Estimates, from a fitted model

Columns: ML-estimated electron effective mass [m₀]; ML-estimated isotropic shear modulus [GPa]; ML-estimated point of fusion [kelvins]; ML-estimated heat of formation [eV/atom]; ML-estimated microhardness [GPa]
MnTl3AsS4 is 0.63 10.2 770 -0.46 0.65
KCdSb (P63/mmc, #194) is 0.066 14.6 990 -0.44 1.30
LaSmCu2O5 (P63/mmc, #194) is 1.24 62 1800 -2.48 6.3
Sr0.9SeSn0.1 is 0.427 27.8 1800 -2.12 1.97
Pb0.68Sn0.32Se is 0.0501 26.4 1200 -0.47 0.52
AlZn3CoO6 is 0.65 74 1900 -2.10 9.9
Cu0.62Pt0.38S is 0.50 31.6 1100 -0.32 2.39
NiS1.93Se0.07 is 1.66 55 1200 -0.42 6.9